a-SiO<sub>2</sub>/(Be,V)O<sub>x</sub>/a-HfO<sub>2</sub> (Be:V = 50:50 in the interlayer) | ML-r2SCAN (remark: a learned potential made the glass; this method failed a lab check; the HfO2 is largely crystalline) | change in threshold voltage -0.007 V
Nb(110) coating on Al-terminated AlB<sub>2</sub>(0001) | ML-r2SCAN+rVV10 (remark: this method failed a lab check) | ideal work of separation 4.40 J m⁻²
cesium indium aluminum oxide (Cs<sub>3</sub>In<sub>2</sub>AlO<sub>6</sub>) (space group I4/mcm), (110) slab | ML-r2SCAN+rVV10 | ionisation energy 2.99 eV
lanthanum platinum germanide (La<sub>2</sub>PtGe) (space group P2<sub>1</sub>/m), (11-2) slab | ML-r2SCAN+rVV10 | surface energy σ 0.99 J m⁻²